ML-DFT (r2SCAN) predicts that Ta2MnP (space group P2_1/m) has a bulk modulus (K) of 211 GPa.